Estimated by a model fitted to DFT

Q: What does ML-HSE06 give for Co hopping via vacancies in SiC (space group F-43m) (3C, on C's site, paired with a vacancy of C, charge -1)?
A: The migration energy is 4.87 eV.

Q: What does ML-HSE06 give for substitutional Ca on the Hf sublattice paired with a Mn interstitial in HfO2 (space group Pca21) (remark: shallow levels aren't counted)?
A: The ε(-3/-4) measured down from the conduction band edge is 0.18 eV.

Task: estimate the surrogate HSE06 result for the Zr vacancy paired with substitutional N on the O site at nearest-neighbour distance in monoclinic ZrO2 (space group P21/c).
Answer: stabilization energy of the pair in N_O(+3) + v_Zr(0) → N_O–v_Zr(+3) 5.71 eV